| compound | space group | functional | elastic constant (C11) [GPa] |
|---|---|---|---|
| MgMnS₆Si₂ | C2/c | ML-r2SCAN+U | 94 |
| CoTh2S5 | C2/c | ML-r²SCAN | 131 |